# Learned estimates of DFT results

| Crystal | Method | Remark | Estimated Tauc gap energy ET [eV] |
|---|---|---|---|
| boron lead oxynitride glass (B0.56Pb0.44O0.512N0.512) | ML-r2SCAN with HSE06's shift | a learned potential made the glass; this method failed a lab check | 2.99 |
| Sn0.42In0.26W0.16Si0.16O2.03 glass | ML-r2SCAN with HSE06's shift | a learned potential made the glass; this method failed a lab check | 3.50 |
| Si0.65Ga0.35O1.82 glass | ML-r2SCAN with HSE06's shift | a learned potential made the glass; this method failed a lab check | 4.92 |
| BScOx glass (B:Sc = 82:18) | ML-r2SCAN with HSE06's shift | a learned potential made the glass; this method failed a lab check | 6.55 |
| B0.79Ba0.13P0.08Ox glass | ML-r2SCAN with HSE06's shift | a learned potential made the glass; this method failed a lab check | 7.17 |
| aluminum yttrium silicon hafnium oxynitride glass (Al0.39Y0.26Si0.26Hf0.09O1.239N0.291) | ML-r2SCAN with HSE06's shift | a learned potential made the glass; this method failed a lab check | 4.83 |
| Lu0.8Sc0.17Hf0.03Ox glass | ML-r2SCAN with HSE06's shift | a learned potential made the glass; this method failed a lab check | 5.17 |
| Te0.36Si0.23Se0.23Sb0.18 glass | ML-r2SCAN with HSE06's shift | a learned potential made the glass; this method failed a lab check | 1.27 |